Estimated by a model fitted to DFT

formula; symmetry; system; method; remark; result
ZrSiO4; I41/amd; Ti on Zr's site next to interstitial H; estimated HSE06 hybrid DFT; -; binding energy E_b (positive if bound) for Ti_Zr^{2-} + H_i^{1-} → (Ti_Zr–H_i)^{3-} -0.5 eV
GaN; -; Ca_Ga–La_Ga complex; surrogate HSE06 hybrid DFT; shallow levels aren't counted; acceptor ionization energy (0/1-) 0.74 eV
cubic In2O3; -; Si_In–N_i complex; ML-predicted HSE06 hybrid DFT; shallow levels aren't counted; (1+/0) thermodynamic transition level above the valence band edge 1.89 eV
beta-SiC; -; Si-site vanadium adjacent to a F interstitial defect; ML-predicted HSE06 hybrid DFT; shallow levels aren't counted; (2+/0) thermodynamic transition level above the valence band edge 0.62 eV
CdTe; -; diffusion of interstitial In, q=+3; ML-predicted r2SCAN meta-GGA; -; migration barrier 1.1 eV
Ga2O3; C2/m; I migration by the vacancy mechanism, β-phase, on O's site, paired with a vacancy of O, charge -1; ML-r2SCAN meta-GGA; -; migration barrier 3.96 eV
Si; -; diffusion of interstitial Zr, q=+1; ML-predicted HSE06 hybrid DFT; -; migration barrier 2.47 eV
Ru; -; Cr–vacancy pair moving on the Ru sublattice; ML-r2SCAN meta-GGA; -; migration barrier 2.16 eV
theta-Al2O3; C2/m; Si on Al's site next to interstitial N; ML-HSE06 hybrid DFT; shallow levels aren't counted; (2+/1+) thermodynamic transition level above the valence band edge 1.56 eV
AlN; -; Cl_N–La_Al complex; ML-estimated HSE06 hybrid DFT; shallow levels aren't counted; (1+/0) thermodynamic transition level above the valence band edge 4.73 eV
diamond-cubic Ge; Fd-3m; Pt on Ge's site next to Te on Ge's site; ML-predicted HSE06 hybrid DFT; -; binding energy E_b (positive if bound) for Pt_Ge^{1-} + Te_Ge^{2+} → (Pt_Ge–Te_Ge)^{1+} 0.99 eV
GaAs; -; As_Ga–Cl_As complex; ML-estimated HSE06 hybrid DFT; -; binding energy E_b (positive if bound) for As_Ga^{0} + Cl_As^{0} → (As_Ga–Cl_As)^{0} 1.48 eV
monoclinic HfO2; -; Ni_i–O_i complex; estimated HSE06 hybrid DFT; -; binding energy E_b (positive if bound) for neutral pair from neutral constituents 2.23 eV
InP; -; diffusion of interstitial Mo, q=0; estimated r2SCAN meta-GGA; -; migration barrier 1.04 eV
rutile TiO2; P4_2/mnm; C_Ti–P_Ti complex; surrogate HSE06 hybrid DFT; -; binding energy E_b (positive if bound) for C_Ti^{2+} + P_Ti^{1+} + h⁺ → (C_Ti–P_Ti)^{4+} 0.7 eV
GaP; -; Ag_Ga–F_i complex; ML-predicted HSE06 hybrid DFT; -; binding energy E_b (positive if bound) for Ag_Ga^{1-} + F_i^{1-} → (Ag_Ga–F_i)^{2-} 0.04 eV